Learned estimates of DFT results for real and hypothetical materials:

Ca₂Hg₇ [P3̄m1] by ML-r²SCAN => unscreened plasma frequency 4.98 eV
SrLa₂Zn₂ [P4/mbm] by ML-r²SCAN => unscreened plasma frequency 2.43 eV
Ba₂La₆NbAu [Fm3̄m] by ML-r²SCAN => unscreened plasma frequency 2.60 eV
BeCo₃ [I4/mmm] by ML-r²SCAN => unscreened plasma frequency 6.41 eV
HfMoAg [P4/nmm] by ML-r²SCAN => unscreened plasma frequency 4.23 eV
ZrSiAg₃Pd₁₄ [P2/m] by ML-r²SCAN => unscreened plasma frequency 3.70 eV
Ba6NiAu2 [R-3c] by ML-r²SCAN => unscreened plasma frequency 1.81 eV
PrCuSb₂ [P4/nmm] by ML-r²SCAN => unscreened plasma frequency 4.82 eV